Estimated by a model fitted to DFT

indium phosphide (InP), complex of a Ca substitutional on In and vanadium in an interstitial position
functional: ML-estimated HSE06 hybrid DFT
binding energy (positive if they attract) (between neutral defects): 1.87 eV

β-Si3N4 in P63/m, C_Si-Sc_Si pair
functional: ML-HSE06
binding energy (positive if they attract) (C_Si(-2) + Sc_Si(-1) → C_Si–Sc_Si(-3)): -0.19 eV

4H-SiC, V_Si-Cr_i pair
functional: surrogate HSE06
stabilization energy of the pair in v_Si(0) + Cr_i(+1) → v_Si–Cr_i(+1): 3.81 eV

silicon, complex of one K atom in an interstitial position and substitutional Pd on the Si site at nearest-neighbour separation
functional: ML-predicted HSE06
complex binding energy for total charge 0: 0.61 eV

hafnon, HfSiO4, substitutional Mn on the Hf site as a nearest neighbour of the Mn interstitial
functional: estimated HSE06
binding energy for Mn_Hf(0) + Mn_i(+3) → Mn_Hf–Mn_i(+3): 1.51 eV

β-Ga2O3, nearest-neighbor pair of a N atom occupying an O site and a Lu atom occupying a Ga site
functional: ML-predicted HSE06
association energy for Lu_Ga(0) + N_O(-1) → Lu_Ga–N_O(-1): -0.35 eV

2H-WSe2, nearest-neighbor pair of a Mn_i interstitial and substitutional F on the Se sublattice
functional: estimated HSE06
equilibrium binding energy at mid-gap: 0.82 eV

HfZrO4 in Pc, N on O's site next to Si on Zr's site, an ordered alloy
functional: estimated HSE06
binding energy of the neutral pair: 0.67 eV

bixbyite In2O3, K atom at an interstitial site beside a W_In substitution
functional: ML-predicted HSE06
neutral binding energy: -0.58 eV

bulk 2H-MoS2, beryllium at a molybdenum site paired with a sulfur atom at an interstitial site
functional: ML-predicted HSE06
binding energy for Be_Mo(0) + S_i(+1) → Be_Mo–S_i(+1): 2.6 eV

zinc-blende ZnS, nearest-neighbor pair of an extra, interstitial F atom and Zr substituting for Zn
functional: estimated HSE06
binding energy (positive if they attract) (Zr_Zn(0) + F_i(-1) → Zr_Zn–F_i(-1)): 0.47 eV

wurtzite ZnO, nearest-neighbor pair of selenium in place of one oxygen atom and sodium on the zinc site
functional: surrogate HSE06
equilibrium binding energy at mid-gap: -0.11 eV

cubic GaAs, first-neighbour pair formed by the Sn-on-Ga substitution and one P atom in place of a host As atom
functional: estimated HSE06
stabilization energy of the pair in P_As(0) + Sn_Ga(+1) → P_As–Sn_Ga(+1): 0.01 eV

bixbyite Sc2O3, vanadium interstitial defect neighboring a Sc vacancy defect
functional: ML-predicted DFT-HSE06
association energy for Vac_Sc³⁻ + vanadium_i³⁺ -> (Vac_Sc–vanadium_i)⁰ (isolated defects minus complex): 4.62 eV

ZnTe in F-43m, vacancy of Zn next to interstitial vanadium (V, which isn't a vacancy)
functional: estimated HSE06 hybrid DFT
binding energy (positive if they attract) (v_Zn(-2) + vanadium_i(+2) → v_Zn–vanadium_i(0)): 1.85 eV

rutile SnO2 in P42/mnm, substitutional Se on the O site as a nearest neighbour of Ca at a site normally held by Sn
functional: surrogate HSE06
neutral-state association energy: 2.44 eV

monoclinic HfO2 in P21/c, substitutional Cd on the Hf sublattice paired with a Nb_Hf substitution
functional: ML-predicted HSE06
fixed-charge binding energy (q = 0): 0.46 eV

θ-Al2O3 in C2/m, Mn at an interstitial site immediately neighbouring one Cr atom in an interstitial position
functional: ML-predicted HSE06
binding energy of the complex formed via Cr_i(+2) + Mn_i(+2) → Cr_i–Mn_i(+4): -1.39 eV

hexagonal La2O3, nearest-neighbour configuration of the Na-on-La substitution and the Ta-on-La substitution
functional: surrogate HSE06
stabilization energy of the pair in Na_La(-2) + Ta_La(+1) → Na_La–Ta_La(-1): 0.5 eV

wurtzite AlN in P63mc, 1NN complex of an extra C atom between lattice sites with the N vacancy
functional: estimated HSE06
pair binding energy at total charge +3: 0.96 eV

h-BN in P63/mmc, Si_B-Cl_i pair
functional: estimated HSE06
neutral binding energy: 2.32 eV

SiGe, ordered as zinc blende (the real alloy is random), Mn in place of one Si atom next to an O_i interstitial
functional: surrogate HSE06
binding energy in the neutral charge state: 0.43 eV

zircon, ZrSiO4, La on Zr's site next to interstitial Mn
functional: ML-HSE06
pair binding energy at total charge -2: -0.1 eV

monoclinic ZrO2 in P21/c, substitutional lutetium on the zirconium sublattice paired with niobium replacing a zirconium atom
functional: ML-HSE06
binding energy (positive if they attract) (Lu_Zr(-1) + Nb_Zr(-1) → Lu_Zr–Nb_Zr(-2)): -0.15 eV

zinc-blende ZnSe, Mg_Zn-Si_Zn pair
functional: ML-estimated HSE06
binding energy (positive if they attract) (Fermi level at mid-gap): 0.11 eV

tetragonal SrTiO3 in I4/mcm, nearest-neighbour pair of W at a site normally held by Sr and substitutional As on the Sr site
functional: ML-estimated HSE06
E_B (neutral): 1.25 eV

rock-salt MgO, Al_Mg-Be_i pair
functional: ML-estimated HSE06
binding energy when E_F lies at mid-gap: -0.71 eV

cuprite Cu2O, substitutional Y on the Cu site directly beside substitutional Ge on the Cu site
functional: estimated HSE06
defect-pair binding energy for Ge_Cu(+1) + Y_Cu(0) → Ge_Cu–Y_Cu(+1): 0.62 eV

diamond (C), Pd on C's site next to interstitial H
functional: ML-HSE06
complex binding energy for total charge 0: 2.22 eV

zinc-blende GaP in F-43m, 1NN complex of a vacancy on the P sublattice with Ta at a site normally held by Ga
functional: surrogate HSE06
binding energy (positive if they attract) (Ta_Ga(0) + v_P(-1) → Ta_Ga–v_P(-1)): 1.68 eV

orthorhombic Si2N2O, Sc substituting for Si next to interstitial Cr
functional: surrogate HSE06
binding energy (positive if they attract) (between neutral defects): 4.07 eV

rutile TiO2 in P42/mnm, first-neighbour pair formed by In substituting for Ti and Y at a site normally held by Ti
functional: ML-predicted HSE06
charge-conserving binding energy for In_Ti(-1) + Y_Ti(+1) → In_Ti–Y_Ti(0): 0.38 eV